Estimated by a model fitted to DFT

{"compound": "zincblende ZnS", "system": "Vac_Zn-mediated Ti_Zn diffusion, q=0", "method": "surrogate DFT-HSE06", "migration barrier [eV]": 1.57}
{"compound": "cubic BAs", "space_group": "#216", "system": "zirconium–manganese complex (Zr_B–Mn_i)", "method": "estimated DFT-HSE06", "binding energy (isolated defects minus complex) for EF at the VBM [eV]": -0.12}
{"compound": "O1 Zn1", "system": "fluorine–phosphorus complex (F_O–P_O)", "method": "ML-DFT-HSE06", "remark": "shallow levels aren't counted", "ε(1+/2+) − Ev [eV]": 0.63}
{"compound": "Al1 N1", "system": "cadmium–oxygen complex (Cd_Al–O_N)", "method": "ML-DFT-HSE06", "binding energy (isolated defects minus complex) for Cd_Al^{1-} + O_N^{1-} → (Cd_Al–O_N)^{2-} [eV]": 0.39}
{"compound": "hexagonal La2O3", "space_group": "P-3m1", "system": "Hf on La's site next to interstitial Be", "method": "surrogate DFT-HSE06", "remark": "shallow levels aren't counted", "ε(1-/1+) − Ev [eV]": 4.9}
{"compound": "Te1 Zn1", "system": "aluminum–magnesium complex (Al_Zn–Mg_Zn)", "method": "surrogate DFT-HSE06", "binding energy (isolated defects minus complex) for EF at the VBM [eV]": 0.07}
{"compound": "molybdenite (MoS2)", "space_group": "#194", "system": "vacancy–beryllium complex (Vac_S–Be_i)", "method": "ML-estimated DFT-HSE06", "binding energy (isolated defects minus complex) for EF at midgap [eV]": 2.24}
{"compound": "h-BN", "system": "calcium–vacancy complex (Ca_B–Vac_B)", "method": "ML-estimated DFT-HSE06", "remark": "shallow levels aren't counted", "ε(3-/2-) − Ev [eV]": 4.79}